Machine-learning estimates, not calculations

We ran surrogate HSE06 on a nearest-neighbor Beᵢ–Ti_Ga pair in wurtzite gallium(III) nitride in P6₃mc, hexagonal and found that its complex binding energy (Ti_Ga× + Beᵢ•• + e⁻ -> (Ti_Ga-Beᵢ)•, isolated defects minus complex) is 0.68 eV.